Estimated by a model fitted to DFT

Within estimated DFT-HSE06, a Ga–Li defect pair (Ga_{C}–Li_{i}) in cubic C (carbon) (Fd-3m) is found to have an association energy (Ga_{C}^1- + Li_{i}^1+ → (Ga_{C}–Li_{i})^0, positive means attraction) of 1.9 eV.

N on O's site next to a vacancy of Be in wurtzite BeO (P63mc) was studied in estimated DFT-HSE06, where its association energy (N_{O}^1- + V_{Be}^2- → (N_{O}–V_{Be})^3-, positive means attraction) equals -1.53 eV.

Within ML-estimated DFT-HSE06, S-vacancy-assisted migration of S-site Se in cubic ZnS (zinc sulfide) (F-43m) (zinc-blende, charge state 0) is found to have a migration barrier of 2.82 eV.

S hopping between interstitial positions in tetragonal ZrO2 (zirconia) (P4_2/nmc) (tetragonal, charge state +2) was studied in estimated DFT-r2SCAN, where its migration barrier equals 1.5 eV.

A F–N defect pair (F_{i}–N_{i}) in monoclinic hafnium oxide (P2_1/c) was studied in estimated DFT-HSE06, where its association energy (neutral defects, positive means attraction) equals 2.26 eV.

Within ML-predicted DFT-HSE06, a B-site vacancy paired with the vanadium interstitial in h-boron nitride (P6_3/mmc) is found to have an association energy (V_{B}^2- + vanadium_{i}^1+ → (V_{B}–vanadium_{i})^1-, positive means attraction) of 6.62 eV.

S on O's site next to Se on O's site in bixbyite In2O3 (Ia-3) was studied in estimated DFT-HSE06, where its association energy (E_F = E_v + E_g/2, positive means attraction) equals 0.65 eV.

Within ML-predicted DFT-HSE06, an As–La defect pair (As_{Ti}–La_{Sr}) in tetragonal strontium titanate is found to have an association energy (neutral defects, positive means attraction) of 0.58 eV.

Within surrogate DFT-HSE06, a F–Fe defect pair (F_{i}–Fe_{i}) in monoclinic InGaZnO4 (IGZO) (P2/m) (ordered alloy) is found to have an association energy (F_{i}^1- + Fe_{i}^2+ → (F_{i}–Fe_{i})^1+, positive means attraction) of 1.26 eV.

A C–Sn defect pair (C_{O}–Sn_{Zn}) in ZnO (zinc oxide) was studied in ML-DFT-HSE06 (remark: shallow levels aren't counted), where its donor level (1+/0) above E_v equals 2.33 eV.

Within surrogate DFT-HSE06, a W–N defect pair (W_{Al}–N_{i}) in AlN (aluminum nitride) is found to have an association energy (E_F = E_v + E_g/2, positive means attraction) of 2.56 eV.

Cl on S's site next to F on S's site in 2H-MoS2 (P63/mmc) was studied in surrogate DFT-HSE06, where its association energy (Cl_{S}^1+ + F_{S}^1+ → (Cl_{S}–F_{S})^2+, positive means attraction) equals -0.12 eV.

Within estimated DFT-HSE06, a Re–Ga defect pair (Re_{Ga}–Ga_{i}) in beta-gallium oxide is found to have an association energy (E_F = E_v + E_g/2, positive means attraction) of -1.14 eV.

Within surrogate DFT-HSE06, a vacancy–Cr defect pair (V_{Si}–Cr_{i}) in Si (silicon) is found to have an association energy (neutral defects, positive means attraction) of 2.87 eV.

An Al–Mn defect pair (Al_{Hf}–Mn_{Hf}) in tetragonal HfSiO4 (hafnium silicate) (I4_1/amd) was studied in surrogate DFT-HSE06, where its association energy (neutral defects, positive means attraction) equals 0.9 eV.

Within ML-estimated DFT-HSE06, Na on Ti's site next to P on O's site in anatase TiO2 (I41/amd) is found to have an association energy (Na_{Ti}^3- + P_{O}^3+ → (Na_{Ti}–P_{O})^0, positive means attraction) of 1.54 eV.